Estimates, from a fitted model

The ML-estimated refractive index n of Dy₃NaO₅ (room temperature) is 1.93.
The ML-estimated refractive index n of NH₄I (room temperature) is 1.85.